Surrogate-model predictions

{"formula": "m-HfO₂", "case": "B_Hf–Ta_Hf", "xc": "ML-predicted HSE06", "binding energy ((B_Hf–Ta_Hf)⁻² formed from B_Hf⁻¹ + Ta_Hf⁻¹, positive means attraction) [eV]": 0.43}
{"formula": "SiC", "sg": "P6₃mc, hexagonal", "case": "vacancy-mediated indium diffusion on the carbon sublattice, 4H, neutral charge state", "xc": "surrogate r2SCAN", "migration barrier [eV]": 5.66}
{"formula": "Al₂O₃", "sg": "R-3c, rhombohedral", "case": "nitrogen diffusing interstitially, corundum, 1- charge state", "xc": "ML-estimated HSE06", "migration barrier [eV]": 2.01}